Neural-network predictions for materials that may not exist (not first-principles results):

C17H20Cl2O (#4) by ML-r²SCAN+rVV10 → m_e* 7.0 m_0
monolayer Sb2Te3 on MoSi2(110) by ML-r²SCAN+rVV10 → rigid work of separation 1.23 J m⁻²
Y3Zn7Ru (R-3c) by ML-r2SCAN (remark: without LO-TO splitting) → highest Γ-point phonon frequency 238 cm⁻¹
amorphous Hf66La15Ta14Sc5 oxide by ML-r2SCAN (remark: a learned potential made the glass) → static relative permittivity 20.3
Ni16IrPt4W (#2) by ML-r2SCAN → Drude plasma frequency 3.38 eV
TaN(100) (Fm-3m) with a Co2Si(101) (Pnma) overlayer by ML-r²SCAN+rVV10 (remark: this method failed a lab check) → W_sep 3.57 J m⁻²
ML MoSi2N4 in contact with HfTe2 by ML-r²SCAN+rVV10 with HSE06 band edges (remark: this method failed a lab check) → n-SBH 1.24 eV
non-crystalline TiO2-ZrO2-La2O3 (molar ratio 54.7:40:5.3) by ML-r²SCAN with HSE06's shift (remark: a learned potential made the glass; this method failed a lab check) → estimated E_Tauc 4.26 eV
(312) CuHg2GaSe4 surface (#121) by ML-RPBE → ΔE_O (RPBE) 1.89 eV
calcium metaborate (#56) by ML-r²SCAN0 → high-frequency relative permittivity 2.64
Fr3Pb2F7 (#139), at 300 K by ML-r2SCAN → lattice thermal conductivity without isotope scattering 0.79 W m⁻¹ K⁻¹
Y6Ta5Ti4Al2O7 (#1) by ML-r2SCAN → ΔH_f -1.84 eV per atom
(100) Zn2Sn2SbP3 surface (#5) by an ML model of the study of adsorption in HSE06 (starting from r²SCAN+rVV10's structures) → ΔE_ads(CO) at the HSE06 level -0.31 eV
non-crystalline SnO2-Ta2O5-ZnO (molar ratio 90.5:5.3:4.2) by ML-r²SCAN+rVV10 (remark: a learned potential made the glass) → elastic modulus 124 GPa
non-crystalline GeO2-Y2O3 (molar ratio 75:25) by ML-r2SCAN (remark: a learned potential made the glass) → static relative permittivity 12.1
(012) Mn3CoGa4 surface (#6) by ML-RPBE → ΔE_O (RPBE) -0.24 eV